Estimates, from a fitted model

Columns: ML-estimated lattice constant [Å]; ML-estimated thermal conductivity [W/(m K)]; ML-estimated hardness [GPa]
Nb₃Zr₄ (P6₃/m) is 6.8, 10, 2.6
Mn₂O₉Sr₃Te (P6₃/mmc) is 6.15, 2.2, 9
SmCd2Ag4 (I4/mmm) is 7.7, 28, 2.5
Mg₀.₉Li₀.₁ (P6₃/mmc) is 7.4, 80, 0.9
Co₅Ni₄P₄ (I4/m) is 7.4, 7.1, 6.9
Ge₂K₂Mo (P3̄m1) is 6.6, 2.3, 2.0
Gd₂O₅Te (P4/n) is 7.7, 1.6, 5.3
MnPd₂Si (Fm3̄m) is 6.3, 23, 3.3
AsMgPt₅ (Fd3̄m) is 4.21, 21, 3.3
Dy6ReO12 (R-3) is 10.2, 2.4, 10
CdDyFeO₅Sr (P4mm) is 3.89, 2.9, 6.3
GdO₈SmV₂ (I4₁/amd) is 7.2, 6.7, 5.8
LiSi₀.₈₅Ge₀.₁₅ (Pm3̄m) is 7.8, 2.7, 4.8
chromium thiochloride (F4̄3m) is 4.92, 5.7, 3.0
Tl5S3 (I4/mcm) is 8.4, 0.68, 0.48
Tl₉Tb₀.₉₇Sm₀.₀₃O₆ (I4/mcm) is 7.9, 0.8, 1.6
Pb₁.₇₅₅Hg₀.₁₉₅Rh₃.₀₆Ir₀.₀₁Pt₀.₀₁S₁.₉₇ (R3̄m) is 6.6, 5.6, 3.2
Zn₀.₂Co₀.₈S (P6₃mc) is 4.49, 5.2, 3.6
La₁.₆Pr₀.₄Ni₁.₆₇Cd (P4/mbm) is 8.2, 9, 2.9
Ga₂H₆P₆S₁₈Sr₃ (R3̄) is 11.5, 1.2, 2.1
CdRhTb (P6̄2m) is 7.5, 19, 3.7
In₅O₃ (P6₃/mcm) is 6.5, 7.6, 3.2
CeNi4Ge (P6/mmm) is 5.15, 15, 6.3
Ru₀.₈Ir₀.₂Se₂ (Pa3̄) is 6.3, 6.5, 9